Properties predicted by machine learning for materials that may not exist

PtAs2(100) with a TaNi3(010) overlayer; ML-r2SCAN+rVV10 with HSE06 band edges (remark: this method failed a lab check); n-type Schottky barrier height: 0.28 eV
ZnSe(001) with a TaCo2Ga overlayer; ML-r2SCAN with HSE06 band edges (remark: this method failed a lab check); n-type Schottky barrier height: 1.06 eV
K2ReBr4F2 (C2/m); ML-r2SCAN+rVV10; electron band mass: 15.8 m_e
PtTe–monolayer PtSe2 interface; ML-r2SCAN+rVV10 with HSE06 band edges (remark: this method failed a lab check); n-type Schottky barrier height: 0.84 eV
CaSe(100) with an Y5Si3(10-10) overlayer; ML-r2SCAN+rVV10 with HSE06 band edges (remark: this method failed a lab check); n-type Schottky barrier height: 0.37 eV
Ir (Fm-3m), dilute Sc solute; ML-r²SCAN; ΔH_sol (elemental solute reference): -2.41 eV
Ba2Sr3I5F5 (Pnma); ML-r2SCAN and r2SCAN+rVV10; static ε_r: 8.7
GaAs–InAlAs (In content 12.5%) heterointerface, pseudomorphic on GaP(110); ML-HSE06+SOC (remark: this method failed a lab check); electron barrier from the first layer into the second layer: -0.41 eV
ZnTe(110) with a V3B2 overlayer; ML-r²SCAN; interfacial energy γ: 1.86 J m-2
Fr2NaScCl6 (Fm-3m); ML-r2SCAN+rVV10; hole effective mass: 2.39 m_e
β-(Al0.75Ga0.25)2O3–β-(Al0.625Ga0.375)2O3 heterointerface, pseudomorphic on β-Al0.5Ga1.5O3(010); an ML model of a dielectric-dependent hybrid+SOC (remark: this method failed a lab check); hole barrier from the first layer into the second layer: -0.07 eV
Pt(001)/TiSi-terminated Ti5Si3(10−11) (Mn5Si3 type) interface; ML-r2SCAN+rVV10 (remark: this method failed a lab check); work of separation: 5.31 J m-2
Ca3In2O6 (Pmc21); ML-DD-r2SCANH with spin-orbit coupling; predicted E_gap: 4.89 eV
glassy La28.8Mg5.8Bi3.7Al2.9O58.8; ML-r²SCAN (remark: a learned potential made the glass); zero-frequency dielectric constant: 24.2
KGeRbO3 (P63); ML-HSE; predicted E_gap: 4.98 eV
Ba5Hf12N18 (P-31m), (10-10) surface; ML-LDA; work function φ: 2.49 eV